crystal  space group  theory  result
Y6PSe5  C2/m  ML-r2SCAN  rms Fermi velocity 5.49 ×10⁵ m/s
Mn2Nb2Tl3Cu11O15  I-42d  ML-r2SCAN+U  electron mass (in the ab plane) 1.34 m_e
NaUO3Br  Cmcm  ML-r2SCAN shifted to the HSE06 gap  efficiency of an ideal solar cell 0.5 μm thick by direct absorption 1.1 %
InAsSe3  C2/m  ML-r2SCAN+rVV10  vibrational free energy (100 K) 16.3 meV/atom